Calculated results with some random noise added

Within approximate DFT-HSE06, interstitial F diffusion in carbon (Fd-3m) (diamond-cubic, q = +1) (remark: The program warned of excitonic_instability at the lowest form or on the highest hop, so an electronic state may not be the lowest; At the highest saddle the closed shell isn't the lowest electronic state; If the spin changes on the way, to 2 unpaired electrons, the barrier in HSE06 could be as low as 4.49 eV) is found to have an E_mig for 3D diffusion of 5.26 eV. Vacancy-assisted diffusion of substitutional Bi on Ge sites in germanium (Fd-3m) (diamond-cubic, q = -2, unpaired electrons: 1) was studied in approximate DFT-HSE06 (remark: At the lowest form or the saddle a carrier is only weakly bound, and spreads over much of the supercell; The program warned of excitonic_instability at the lowest form or on the highest hop, so an electronic state may not be the lowest), where its E_mig for 3D diffusion equals 0.9 eV. H migration by the interstitial mechanism in ZrO2 (P21/c) (monoclinic, charge +1) was studied in approximate DFT-r2SCAN, where its E_m in the (1 0 0) plane equals 0.13 eV. P migration by the interstitial mechanism in SnO2 (P42/mnm) (rutile, charge +3) was studied in approximate DFT-HSE06 (remark: At the lowest form or the saddle a carrier is only weakly bound, and spreads over much of the supercell), where its E_mig along [0 0 1] equals 1.65 eV. Within approximate DFT-HSE06, interstitial Be diffusion in germanium oxide (P42/mnm) (rutile, q = +2) is found to have an E_mig along [0 0 1] of 0.85 eV. Within approximate DFT-HSE06, vacancy-assisted diffusion of substitutional Zn on Ga sites in gallium(III) nitride (P63mc) (wurtzite, q = -4) (remark: The guest and the vacancy have formal charges of one sign, so they may repel, and be kept together only by the definition) is found to have an E_m in the (0 0 1) plane of 2.24 eV. Within approximate DFT-HSE06, interstitial H diffusion in indium(III) phosphide (F-43m) (zinc-blende, q = +1) is found to have an E_mig for 3D diffusion of 0.88 eV. Co migration by the vacancy mechanism in TaN (P-6m2) (WC-type, on Ta's site, paired with a vacancy of Ta) was studied in approximate DFT-r2SCAN, where its E_m in the (0 0 1) plane equals 2.85 eV. Within approximate DFT-HSE06, interstitial Ta diffusion in zirconium orthosilicate (I41/amd) (zircon-type, q = +2, unpaired electrons: 1) is found to have an E_mig along [0 0 1] of 0.59 eV. Vacancy-assisted diffusion of substitutional Ni on Zn sites in zinc(II) selenide (F-43m) (zinc-blende, q = -2, unpaired electrons: 2) was studied in approximate DFT-r2SCAN, where its E_mig for 3D diffusion equals 1.49 eV. Vacancy-assisted diffusion of substitutional Sc on Ti sites in titania (I41/amd) (anatase, q = -5) was studied in approximate DFT-r2SCAN (remark: The guest and the vacancy have formal charges of one sign, so they may repel, and be kept together only by the definition), where its E_m in the (1 0 -1) plane equals 2.16 eV. Within approximate DFT-HSE06, interstitial F diffusion in indium sesquioxide (Ia-3) (bixbyite, q = -1) is found to have an E_mig for 3D diffusion of 1.99 eV. C migration by the interstitial mechanism in La2O3 (P-3m1) (hexagonal, charge +4) was studied in approximate DFT-r2SCAN (remark: The lowest form's or the saddle's largest moves, in the smaller cell and then in HSE06, add up to over 0.8 Å, so HSE06's value is less sure), where its E_m in the (0 0 1) plane equals 1.59 eV. Within approximate DFT-r2SCAN, interstitial As diffusion in boron nitride (F-43m) (zinc-blende, q = +5) (remark: In r2SCAN a form with the displaced host atom further from the guest, or the host further rearranged, lies up to 1.0 eV below the lowest compact form) is found to have an E_mig for 3D diffusion of 6.82 eV. Pt migration by the interstitial mechanism in InGaZnO4 (P2/m) (ordered crystalline, charge +2) was studied in approximate DFT-r2SCAN, where its E_mig along [0 1 0] equals 2.43 eV. Within approximate DFT-r2SCAN, N migration by the interstitial mechanism in WS2 (P63/mmc) (bulk 2H, charge -1) is found to have an E_m in the (0 0 1) plane of 2.11 eV. Within approximate DFT-HSE06, interstitial Ga diffusion in yttrium(III) oxide (Ia-3) (bixbyite, q = +3) is found to have an E_mig for 3D diffusion of 1.16 eV. Vacancy-assisted diffusion of substitutional B on Ga sites in gallium(III) arsenide (F-43m) (zinc-blende, q = -3) was studied in approximate DFT-r2SCAN, where its E_mig for 3D diffusion equals 3.08 eV. Within approximate DFT-r2SCAN, C migration by the vacancy mechanism in HfO2 (P21/c) (monoclinic, on O's site, paired with a vacancy of O, charge 0) is found to have an E_mig along [0 1 0] of 2.43 eV. Within approximate DFT-HSE06, vacancy-assisted diffusion of substitutional Cl on Se sites in tungsten(IV) selenide (P63/mmc) (bulk 2H, q = +1) is found to have an E_m in the (0 0 1) plane of 3.23 eV. Ta migration by the interstitial mechanism in AlN (P63mc) (wurtzite, charge +2, unpaired electrons: 1) was studied in approximate DFT-r2SCAN, where its E_m in the (0 0 1) plane equals 1.92 eV. Interstitial Mo diffusion in zinc(II) sulfide (F-43m) (zinc-blende, q = 0) was studied in approximate DFT-HSE06 (remark: At the highest saddle the closed shell isn't the lowest electronic state; If the spin changes on the way, to 4 unpaired electrons, the barrier in r2SCAN could be as low as 0.73 eV; If the spin changes on the way, to 4 unpaired electrons, the barrier in HSE06 could be as low as 0.77 eV; If the spin changes on the way, to 2 unpaired electrons, the barrier in r2SCAN in the smaller cell could be as low as 1.20 eV), where its E_mig for 3D diffusion equals 2.02 eV. S migration by the vacancy mechanism in SiO2 (P3221) (α-quartz, on O's site, paired with a vacancy of O, charge 0) was studied in approximate DFT-r2SCAN (remark: At the highest saddle the closed shell isn't the lowest electronic state), where its E_mig along [0 0 1] equals 5.27 eV. Co migration by the interstitial mechanism in Al2O3 (R-3c) (corundum, charge +1, unpaired electrons: 2) was studied in approximate DFT-r2SCAN, where its E_m in the (0 0 1) plane equals 2.76 eV.